# Learned estimates of DFT results (not first-principles results)

crystal	symmetry	case	functional	remark	result
SrBi2Ta2O9(100) on CaHI(001)	-	-	ML-r²SCAN+rVV10 with HSE06 band edges	-	valence offset (film less substrate) -1.6 eV
Al–Zr–Si–Nb–O glass (26.9 at.% Al, 4.5 at.% Zr, 3.4 at.% Si, 2.6 at.% Nb and 62.6 at.% O)	-	-	ML-r2SCAN	a learned potential made the glass	static dielectric constant 11
ReLa3C4	Pmmm	-	ML-r²SCAN+rVV10	-	formation energy -0.2 eV per atom
La3CrW2C6	P2	-	ML-r2SCAN	-	plasma frequency 1.7 eV
In0.1875Ga0.8125As0.75P0.25/In0.4375Ga0.5625As, coherently strained to (001)-oriented GaAs0.875P0.125	-	-	ML-HSE06 with spin–orbit coupling	this method failed a lab check	electron barrier from the first layer into the second -0.3 eV
Cu2CrCa4TeO12	P2_1/c	for T = 300 K	ML-r2SCAN	-	isotopically pure lattice thermal conductivity 2.8 W/(m K)
titanium monoselenide (TiSe)	Pnma	-	ML-r2SCAN	-	estimated band gap 0.0 eV
AlP0.375Sb0.625/MgS0.25Te0.75 on AlAs(001)	-	-	ML-HSE06 with spin–orbit coupling	this method failed a lab check	hole barrier from the first layer into the second 0.8 eV
SmLu3Si9N14O3	Cm	-	ML-HSE06	4f levels left out	estimated band gap 4.4 eV
Rb4MgCdPb2	C2/m	Pb migration by the interstitial mechanism, path: the easiest	ML-r²SCAN on a learned potential's paths	-	migration barrier 0.4 eV
Li5Ca3SbN	P4mm	-	ML-r2SCAN	-	estimated band gap 0.0 eV
Pt8Ba2Rb	Cmc2_1	-	ML-r2SCAN	-	shear modulus 47 GPa